According to ML-r2SCAN+rVV10 and r2SCAN, Sr₃CdB₈S₁₆ (P222) has a mean longitudinal polar phonon of 26.8 meV.
According to ML-r²SCAN, AlTaO₄ (Pnc2) has a mean longitudinal polar phonon of 85.0 meV.
According to ML-r²SCAN, Ba2AlNbO6 (Fm-3m) has a mean longitudinal polar phonon of 80.9 meV.
At the ML-r²SCAN level, SrGe₂B₂O₈ (Pnma) shows a mean longitudinal polar phonon of 64.5 meV.
According to ML-r²SCAN, SrV₂TeP₂O₁₃ (P2₁/c) has a mean longitudinal polar phonon of 56.5 meV.
According to ML-r²SCAN, Ca₂Mo₄WO₁₀ (P2₁) has a mean longitudinal polar phonon of 60.1 meV.
According to ML-r2SCAN+rVV10 and r2SCAN, CsTl4Br5 (Immm) has a mean longitudinal polar phonon of 14.0 meV.
According to ML-r²SCAN, Sc4PS3Cl3 (P63mc) has a mean longitudinal polar phonon of 42.3 meV.
At the ML-r2SCAN+rVV10 and r2SCAN level, Ca₂TeS₂ (Cc) shows a mean longitudinal polar phonon of 30.0 meV.
At the ML-r²SCAN level, SrMgTi₂O₆ (C2/c) shows a mean longitudinal polar phonon of 68.6 meV.
At the ML-r2SCAN+rVV10 and r2SCAN level, Ba₃Bi₂Te₂S₄ (R-3m) shows a mean longitudinal polar phonon of 20.2 meV.
According to ML-r²SCAN, NaSr(BH₄)₃ (P-1) has a mean longitudinal polar phonon of 30.5 meV.
According to ML-r²SCAN, Sr3MoO6 (P21/c) has a mean longitudinal polar phonon of 61.7 meV.
According to ML-r²SCAN, SrYO(GaO₃) (Pnma) has a mean longitudinal polar phonon of 64.6 meV.
According to ML-r2SCAN+rVV10 and r2SCAN, Sr₅Bi₂O₂ (P4/mmm) has a mean longitudinal polar phonon of 27.5 meV.
According to ML-r²SCAN, LiBaSb (Pnma) has a mean longitudinal polar phonon of 17.9 meV.
At the ML-r2SCAN+rVV10 and r2SCAN level, C₁₀K₁₂O₁₄Y₂ (P-1) shows a mean longitudinal polar phonon of 37.4 meV.
At the ML-r²SCAN level, Ba₂LaZr₃AsO₈ (P4/nmm) shows a mean longitudinal polar phonon of 54.5 meV.
At the ML-r2SCAN+rVV10 and r2SCAN level, TiGe₆F₁₆ (C2/c) shows a mean longitudinal polar phonon of 38.5 meV.
At the ML-r²SCAN level, MgZnSeS (P3m1) shows a mean longitudinal polar phonon of 40.0 meV.
According to ML-r²SCAN, Y₂O₂(O₂) (C2/m) has a mean longitudinal polar phonon of 68.0 meV.
At the ML-r²SCAN level, Fr2SrP2O7 (C2/c) shows a mean longitudinal polar phonon of 33.8 meV.
According to ML-r²SCAN, TeO3 (Cmcm) has a mean longitudinal polar phonon of 74.6 meV.
At the ML-r²SCAN level, CuTaF₆ (R-3) shows a mean longitudinal polar phonon of 36.7 meV.
According to ML-r²SCAN, ScAlTeO₆ (P-31c) has a mean longitudinal polar phonon of 81.3 meV.
At the ML-r2SCAN+rVV10 and r2SCAN level, AgGaSeS (Cc) shows a mean longitudinal polar phonon of 31.3 meV.
At the ML-r²SCAN level, Pr4NS3Cl3 (P63mc) shows a mean longitudinal polar phonon of 34.9 meV.
At the ML-r²SCAN level, In₇Ta₃O₁₈ (P1) shows a mean longitudinal polar phonon of 64.3 meV.
According to ML-r2SCAN+rVV10 and r2SCAN, PbSb₂S₄ (R-3m) has a mean longitudinal polar phonon of 25.4 meV.
At the ML-r²SCAN level, PbFrO₃ (P2₁/c) shows a mean longitudinal polar phonon of 33.1 meV.
At the ML-r²SCAN level, MgNi₂(PO₄)₂ (P2₁/c) shows a mean longitudinal polar phonon of 72.1 meV.
At the ML-r²SCAN level, Ca2GaSbN4 (Pmn21) shows a mean longitudinal polar phonon of 71.2 meV.